Machine-learning estimates, not calculations

{"formula": "alpha-quartz SiO2", "case": "(Sc_Si + Y_Si) complex", "xc": "surrogate HSE06", "remark": "shallow levels aren't counted", "transition level above valence band (+1/0) [eV]": 1.13}
{"formula": "rhombohedral perovskite LaAlO3", "case": "(Ag_La + P_La) complex", "xc": "ML-predicted HSE06", "remark": "shallow levels aren't counted", "transition level above valence band (0/-2) [eV]": 3.43}